| crystal | space group | functional | predicted band gap [eV] |
|---|---|---|---|
| In7 K1 Pt8 Rh7 Sb9 | No. 51 | ML-r2SCAN+rVV10 | 0.00 |